# Machine-learning estimates (not calculations)

- glassy Si0.72Al0.23La0.05O1.86: ML-r²SCAN (remark: a learned potential made the glass) formation energy -2.99 eV/atom
- melt-quenched amorphous Ga0.75As0.25: ML-r2SCAN+D3 (remark: a learned potential made the glass) formation energy -0.44 eV/atom
- glassy As11Ge45Se33Te11: ML-r2SCAN+D3 (remark: a learned potential made the glass) formation energy -0.03 eV/atom
- amorphous As88Sc6Al6 oxynitride with 9% N: ML-r²SCAN (remark: a learned potential made the glass) formation energy -1.85 eV/atom
- glassy Si0.48Sr0.39Ta0.13O1.675: ML-r²SCAN (remark: a learned potential made the glass) formation energy -3.11 eV/atom
- glassy Ga8S4Sb26Se62: ML-r2SCAN+D3 (remark: a learned potential made the glass) formation energy -0.20 eV/atom
- amorphous Ge14As22Te4S60: ML-r2SCAN+D3 (remark: a learned potential made the glass) formation energy -0.13 eV/atom
- glassy Ga12Se27Si19Te42: ML-r2SCAN+D3 (remark: a learned potential made the glass) formation energy -0.19 eV/atom
- glassy As21Ge16Se5Te58: ML-r2SCAN+D3 (remark: a learned potential made the glass) formation energy 0.08 eV/atom
- glassy As13Se68Si4Te15: ML-r2SCAN+D3 (remark: a learned potential made the glass) formation energy 0.00 eV/atom
- glassy S53Sb16Si31: ML-r2SCAN+D3 (remark: a learned potential made the glass) formation energy -0.43 eV/atom
- glassy Ga0.32Mg0.28La0.22Sc0.18O1.36: ML-r²SCAN (remark: a learned potential made the glass) formation energy -2.96 eV/atom